Properties predicted by machine learning for real and hypothetical materials (not calculations)

* non-crystalline Ge–As–Sb–S (6 at.% Ge, 32 at.% As, 11 at.% Sb and 51 at.% S): an ML model of a learned potential density ρ 3.4 g cm⁻³